These calculated values have been blurred a little, so none is exact

1. α-Al2O3, C_Al-C_Al complex: approximate HSE06 hybrid DFT (remark: C_Al–C_Al(-4) may not be converged; the host may rearrange around C_Al(-3)) pairing energy (isolated defects minus complex) for (C_Al-C_Al)⁻⁴ from C_Al⁻³ + C_Al⁻¹ 4.51 eV
2. monoclinic HfO2 [P21/c, No. 14], Vac_O-Vac_Hf complex: approximate HSE06 hybrid DFT (remark: v_Hf(-4) may not be converged) pairing energy (isolated defects minus complex) for (Vac_Hf-Vac_O)⁻³ from Vac_Hf⁻⁴ + Vac_O⁺¹ 1.91 eV
3. bulk 2H-WS2, migration of the Cl interstitial, charge state -1: approximate r2SCAN meta-GGA (remark: r2SCAN's barrier changed by -0.32 eV from the smaller supercell to the larger, so it may not be converged in the cell's size) energy barrier for migration within the (0 0 1) plane 1.65 eV
4. Ge [Fd-3m], Be migration by the interstitial mechanism, diamond-cubic, charge +2: approximate HSE06 hybrid DFT three-dimensional migration energy 0.21 eV
5. zincblende Si0.5Ge0.5, O_i-C_Si complex, compositionally ordered alloy: approximate HSE06 hybrid DFT (remark: C_Si–O_i(0) can rearrange into a lower defect; C_Si(0) can rearrange into a lower defect) pairing energy (isolated defects minus complex) for neutral pair from neutral constituents 0.48 eV
6. h-BN [P63/mmc], B on N's site next to a vacancy of N: approximate HSE06 hybrid DFT (remark: B_N–v_N(-2) has rearranged away from the named sites) pairing energy (isolated defects minus complex) for Fermi energy at the conduction band edge -0.17 eV
7. monoclinic ZrO2 [P21/c], Ba on Zr's site: approximate HSE06 hybrid DFT (remark: the host may rearrange around Ba_Zr(+2); the host may rearrange around Ba_Zr(+1); a lower state of Ba_Zr(+1) may be missing; a lower state of Ba_Zr(+2) may be missing) (+1/+2) level relative to the valence band maximum 0.24 eV
8. zincblende GaSb [F-43m, No. 216], Vac_Ga-Be_Ga complex: approximate HSE06 hybrid DFT pairing energy (isolated defects minus complex) for (Be_Ga-Vac_Ga)⁻³ from Be_Ga⁻¹ + Vac_Ga⁻² -0.19 eV
9. HfSiO4 [I41/amd], B on Si's site next to interstitial H: approximate HSE06 hybrid DFT pairing energy (isolated defects minus complex) for (B_Si-H_i)⁻² from B_Si⁻¹ + H_i⁻¹ -0.41 eV
10. rutile TiO2, migration of the Cu interstitial, charge state +2, unpaired electrons: 1: approximate HSE06 hybrid DFT [0 0 1] migration barrier 0.31 eV
11. wurtzite ZnO, Ga_Zn-Al_Zn complex: approximate HSE06 hybrid DFT pairing energy (isolated defects minus complex) for neutral pair from neutral constituents -0.87 eV
12. ordered Hf0.5Zr0.5O2 [Pc, No. 7], Sr_Hf-C_O complex, compositionally ordered alloy: approximate HSE06 hybrid DFT pairing energy (isolated defects minus complex) for neutral pair from neutral constituents 5.05 eV
13. rhombohedral LiTaO3, migration of the Cl interstitial, charge state -1: approximate HSE06 hybrid DFT (remark: In r2SCAN another form that isn't compact lies up to 0.3 eV below the one that the barrier counts from) three-dimensional migration energy 0.75 eV
14. alpha-quartz SiO2, K_i-Al_Si complex: approximate HSE06 hybrid DFT (remark: the host may rearrange around Al_Si–K_i(-2); some electrons of Al_Si–K_i(-2) may be the host's own; the host may rearrange around K_i(-1)) pairing energy (isolated defects minus complex) for Fermi energy at the conduction band edge -0.07 eV
15. ZnTe (zinc telluride) [F-43m, No. 216], P_Te-Al_Zn complex: approximate HSE06 hybrid DFT pairing energy (isolated defects minus complex) for Fermi energy at the conduction band edge 0.66 eV
16. 4H-SiC, migration of the Zn interstitial, charge state +2: approximate r2SCAN meta-GGA energy barrier for migration within the (0 0 1) plane 1.4 eV